All results below come from a machine-learned surrogate that estimates what the named method would give; none is a calculation or measurement. Some random noise has been added.

If surrogate HSE06 hybrid DFT is used for a complex of one vacancy and two S and two In on adjoining lattice sites in germanium, the resulting total binding energy (fully separated minus clustered, neutral charge states throughout) is about 6.2 eV.
Based on surrogate HSE06 hybrid DFT, the binding energy (positive if they attract) (between neutral defects) for a pair made of palladium substituting for silicon and boron in an interstitial position in alpha-quartz silica is estimated at 9.4 eV.
For Fe on Si's site next to Zr on Si's site in zinc-blende SiGe (F-43m, an ordered alloy), we find the surrogate HSE06 hybrid DFT pairing energy (neutral defects, positive if bound) to be 0.8 eV.
For one manganese atom in an interstitial position at the buried interface of a-La₀.₆Al₀.₄O₁.₅-covered Ge(001) (remark: an idealized interface; a learned potential made the glass), surrogate r2SCAN meta-GGA gives the segregation energy (negative when the best interface site is more stable than a site inside the semiconductor) as -2.0 eV.
Our surrogate HSE06 hybrid DFT estimate of the binding energy (energy released on pairing) for neutral pair from neutral constituents for the complex formed by a vacant Hf site and a substitutional Nb impurity at the Hf site in tetragonal HfSiO4 (I4_1/amd) is 4.9 eV.
Within surrogate HSE06 hybrid DFT, the interstitial-to-cluster binding energy for one platinum atom in an interstitial position held at a monovacancy with one Sb substituted in its first shell in Ge (remark: all defects neutral) comes to 3.4 eV.
With surrogate HSE06 hybrid DFT, the complex binding energy (positive = bound) for neutral defects for As on Si's site next to interstitial Hf in zinc-blende SiGe (F-43m, an ordered alloy) is 0.4 eV.
For substitutional phosphorus at the Tl/SiGe(110) interface (remark: an idealized interface), the surrogate r2SCAN meta-GGA interface segregation energy (lowest-energy interface site minus semiconductor bulk site) is about -1.86 eV.
Based on surrogate r2SCAN+rVV10, the relaxed work of separation (impurity left on the energetically preferred surface) for In(101) on B-terminated TaB₂(0001) with chromium at an areal density of 5.4 nm^-2 trapped beneath the film (remark: this method has passed no lab check, and failed one on pairs that react) is estimated at about 2.8 J/m2.
For the complex binding energy (neutral pair from neutral constituents, positive means attraction) of La on Zn's site next to interstitial Al in wurtzite ZnO (P63mc), surrogate HSE06 hybrid DFT yields about -0.3 eV.
Turning to an extra lithium atom between lattice sites at the interface between a-Ga₀.₇La₀.₃O₁.₅ and Si(001) (remark: an idealized interface; a learned potential made the glass), the surrogate r2SCAN meta-GGA segregation energy per dopant atom amounts to -1.74 eV.
If you need the segregation energy (best interface site versus semiconductor bulk, negative values favour pile-up) for one phosphorus atom in place of a host Si atom at the junction of V₃Si and SiGe(110) (remark: an idealized interface), surrogate r2SCAN meta-GGA gives -1.5 eV.
The surrogate r2SCAN meta-GGA result for the segregation energy of the VSi₂/Ge(110) interface with silicon at a site normally held by Ge (remark: an idealized interface) is 0.2 eV.
Property: segregation energy per dopant atom; system: interstitial copper at the interface of Si(110) with an overlayer of Be (remark: an idealized interface); surrogate r2SCAN meta-GGA value: -1.68 eV.
The association energy (positive means attraction) for neutral defects that surrogate HSE06 hybrid DFT assigns to N on Si's site next to interstitial Au in zinc-blende SiGe (F-43m, an ordered alloy) is 1.7 eV.
In this work, the impurity-modified work of separation for the Au(111)-on-baddeleyite-structured HfO₂(-111) interface carrying boron at an areal density of 12.6 nm^-2 (remark: this method failed a lab check: a work of adhesion's change between two substrates) at the surrogate r2SCAN+rVV10 level is 1.3 J/m2.
In the case of substitutional Cl complexed with substitutional Co in diamond cubic Si, the pairing energy (neutral defects, isolated defects minus complex) from surrogate HSE06 hybrid DFT is 1.7 eV.
Surrogate HSE06 hybrid DFT | fluorine at an interstitial site trapped by a complex of one vacancy and three Be on adjoining lattice sites in silicon | sequential binding energy (energy with which the preformed neutral cluster holds one further neutral interstitial) | about 3.60 eV
